Predictions of a model fitted to DFT for materials that may not exist (not simulated directly)

Q: What does ML-r2SCAN with HSE06's shift give for amorphous Al85Sc15 oxide (remark: a learned potential made the glass; this method failed a lab check)?
A: The refractive index at 633 nm is 1.74.

Task: estimate the ML-r2SCAN with HSE06's shift result for amorphous Cr60Ge40 oxide (remark: a learned potential made the glass; this method failed a lab check).
Answer: refractive index at 633 nm 1.89

Q: What does ML-r2SCAN with HSE06's shift give for melt-quenched amorphous Sn₁₇.₁Hf₁₂In₃.₈Ga₁.₄O₆₅.₈ (remark: a learned potential made the glass; this method failed a lab check)?
A: The refractive index at 633 nm is 2.05.

Q: What does ML-r2SCAN with HSE06's shift give for amorphous In72Sn21W7 oxide (remark: a learned potential made the glass; this method failed a lab check)?
A: The refractive index at 633 nm is 2.11.

Task: estimate the ML-r2SCAN with HSE06's shift result for melt-quenched amorphous Si₁₆.₅Al₁₃.₉La₆.₂O₆₃.₃ (remark: a learned potential made the glass; this method failed a lab check).
Answer: refractive index at 633 nm 1.65

Q: What does ML-r2SCAN with HSE06's shift give for amorphous Si97Nb3 oxynitride with 80% N (remark: a learned potential made the glass; this method failed a lab check)?
A: The refractive index at 633 nm is 1.99.

Q: What does ML-r2SCAN with HSE06's shift give for melt-quenched amorphous K₅₆.₆Si₇O₂₄.₈N₁₁.₇ (remark: a learned potential made the glass; this method failed a lab check)?
A: The refractive index at 633 nm is 1.88.

Q: What does ML-r2SCAN with HSE06's shift give for melt-quenched amorphous Ca₂₉.₃Hf₁₃.₈O₅₆.₉ (remark: a learned potential made the glass; this method failed a lab check)?
A: The refractive index at 633 nm is 1.89.

Task: estimate the ML-r2SCAN with HSE06's shift result for melt-quenched amorphous Si₂₄.₃P₄.₇B₂.₃Bi₂O₆₆.₇ (remark: a learned potential made the glass; this method failed a lab check).
Answer: refractive index at 633 nm 1.52

Q: What does ML-r2SCAN with HSE06's shift give for melt-quenched amorphous Sr₁₄.₉Zr₁₂.₉Y₁₀.₅Al₂O₅₉.₆ (remark: a learned potential made the glass; this method failed a lab check)?
A: The refractive index at 633 nm is 1.94.

Q: What does ML-r2SCAN with HSE06's shift give for melt-quenched amorphous Si₃₁.₂B₆.₄O₄₃N₁₉.₃ (remark: a learned potential made the glass; this method failed a lab check)?
A: The refractive index at 633 nm is 1.62.

Q: What does ML-r2SCAN with HSE06's shift give for amorphous Hf60Y21Zr19 oxide (remark: a learned potential made the glass; this method failed a lab check)?
A: The refractive index at 633 nm is 2.09.

Task: estimate the ML-r2SCAN with HSE06's shift result for amorphous La84Ca16 oxynitride with 25% N (remark: a learned potential made the glass; this method failed a lab check).
Answer: refractive index at 633 nm 2.28

Task: estimate the ML-r2SCAN with HSE06's shift result for melt-quenched amorphous Al₂₆.₂Hf₇.₃La₅O₆₁.₅ (remark: a learned potential made the glass; this method failed a lab check).
Answer: refractive index at 633 nm 1.82

Q: What does ML-r2SCAN with HSE06's shift give for melt-quenched amorphous La₂₇.₄Al₁₀.₇Si₁.₆O₆₀.₃ (remark: a learned potential made the glass; this method failed a lab check)?
A: The refractive index at 633 nm is 1.96.

Task: estimate the ML-r2SCAN with HSE06's shift result for amorphous Zr66Ta34 oxide (remark: a learned potential made the glass; this method failed a lab check).
Answer: refractive index at 633 nm 2.18

Task: estimate the ML-r2SCAN with HSE06's shift result for melt-quenched amorphous cobalt-silicon-hydrogen (19 at.% Co, 77 at.% Si and 4 at.% H, 2.591 g/cc) (remark: a learned potential made the glass; this method failed a lab check).
Answer: refractive index at 633 nm 3.7

Q: What does ML-r2SCAN with HSE06's shift give for melt-quenched amorphous Al₂₅.₆Ta₅.₉Ti₅.₁O₆₃.₄ (remark: a learned potential made the glass; this method failed a lab check)?
A: The refractive index at 633 nm is 1.88.

Q: What does ML-r2SCAN with HSE06's shift give for melt-quenched amorphous Si₀.₃₂₄C₀.₆₇₆:H (66 at.% H, 2.543 g/cc) (remark: a learned potential made the glass; this method failed a lab check)?
A: The refractive index at 633 nm is 2.20.

Q: What does ML-r2SCAN with HSE06's shift give for melt-quenched amorphous Ta₁₅.₄Ti₈Zr₇.₄O₆₉.₂ (remark: a learned potential made the glass; this method failed a lab check)?
A: The refractive index at 633 nm is 2.20.

Task: estimate the ML-r2SCAN with HSE06's shift result for melt-quenched amorphous In₁₆.₈Ga₁₁.₈Ge₉.₅O₆₁.₉ (remark: a learned potential made the glass; this method failed a lab check).
Answer: refractive index at 633 nm 1.96

Task: estimate the ML-r2SCAN with HSE06's shift result for melt-quenched amorphous B-doped BaO (9 cation % B) (remark: a learned potential made the glass; this method failed a lab check).
Answer: refractive index at 633 nm 1.98

Q: What does ML-r2SCAN with HSE06's shift give for melt-quenched amorphous (Si₀.₉Sn₀.₁)O₂ (remark: a learned potential made the glass; this method failed a lab check)?
A: The refractive index at 633 nm is 1.51.

Task: estimate the ML-r2SCAN with HSE06's shift result for melt-quenched amorphous Al₁₈.₃Zr₉.₉Mg₈.₄Si₃.₂O₅₆.₆N₃.₆ (remark: a learned potential made the glass; this method failed a lab check).
Answer: refractive index at 633 nm 1.85